| crystal | method | remark | CBM of the second layer relative to the first layer [eV] |
|---|---|---|---|
| SrxCa1−xTiO3 (x = 0.5)–La0.5Y0.5Al0.5Lu0.5O3 heterointerface on BaSnO3(001) | an ML model of a dielectric-dependent hybrid + spin-orbit coupling | this method failed a lab check | 3.1 |
| PbTiO3–SrHfxTi1−xO3 (x = 0.75) heterointerface on SrTiO3(001) | an ML model of a dielectric-dependent hybrid + spin-orbit coupling | this method failed a lab check | 1.1 |
| Sr0.5Pb0.5TiO3/BiGa0.5In0.5O3 on SrZrO3(001) | an ML model of a dielectric-dependent hybrid + spin-orbit coupling | this method failed a lab check | 0.6 |
| β-(InxGa1−x)2O3 (x = 0.125)–β-Al0.75In0.5Ga0.75O3 heterointerface on β-AlGaO3(−201) | an ML model of a dielectric-dependent hybrid + spin-orbit coupling | this method failed a lab check | 0.2 |
| LaAl0.5In0.5O3/K0.5Na0.5TaO3 on KTa0.5Nb0.5O3(001) | an ML model of a dielectric-dependent hybrid + spin-orbit coupling | this method failed a lab check | -2.4 |
| β-Al1.5In0.25Ga0.25O3/β-Al0.75In0.25GaO3 on β-Al1.25In0.5Ga0.25O3(−201) | an ML model of a dielectric-dependent hybrid + spin-orbit coupling | this method failed a lab check | -0.5 |
| β-(AlxGa1−x)2O3 (x = 0.625)–β-(AlxIn1−x)2O3 (x = 0.75) heterointerface on β-Al1.25In0.25Ga0.5O3(010) | an ML model of a dielectric-dependent hybrid + spin-orbit coupling | this method failed a lab check | -0.6 |
| β-AlInxGa1−xO3 (x = 0.5)–β-(AlxIn1−x)2O3 (x = 0.75) heterointerface on β-Al1.5In0.25Ga0.25O3(010) | an ML model of a dielectric-dependent hybrid + spin-orbit coupling | this method failed a lab check | 0.8 |
| KNbO3/BaZrO3 on KTaO3(001) | an ML model of a dielectric-dependent hybrid + spin-orbit coupling | this method failed a lab check | 2.1 |
| AgNbO3–BiAlxSc1−xO3 (x = 0.5) heterointerface on Sr0.5Ca0.5SnO3(001) | an ML model of a dielectric-dependent hybrid + spin-orbit coupling | this method failed a lab check | 0.9 |
| LaScxIn1−xO3 (x = 0.5)–SrHfxTi1−xO3 (x = 0.25) heterointerface on SrHf0.25Ti0.75O3(001) | an ML model of a dielectric-dependent hybrid + spin-orbit coupling | this method failed a lab check | -2.9 |
| SrTiO3/Ba0.5Sr0.5Zr0.75Sn0.25O3 on CaTiO3(001) | an ML model of a dielectric-dependent hybrid + spin-orbit coupling | this method failed a lab check | 1.9 |
| β-Al0.25In0.5Ga1.25O3–β-(AlxGa1−x)2O3 (x = 0.375) heterointerface on β-Al0.5In0.5GaO3(010) | an ML model of a dielectric-dependent hybrid + spin-orbit coupling | this method failed a lab check | 0.9 |
| LaScO3/AgNbO3 on SrHf0.25Ti0.75O3(001) | an ML model of a dielectric-dependent hybrid + spin-orbit coupling | this method failed a lab check | -3.2 |
| β-Al1.25Ga0.75O3/β-Al0.25In0.5Ga1.25O3 on β-Al0.75Ga1.25O3(001) | an ML model of a dielectric-dependent hybrid + spin-orbit coupling | this method failed a lab check | -1.4 |
| PbHfO3–KTaO3 heterointerface on CaZr0.75Ti0.25O3(001) | an ML model of a dielectric-dependent hybrid + spin-orbit coupling | this method failed a lab check | -0.2 |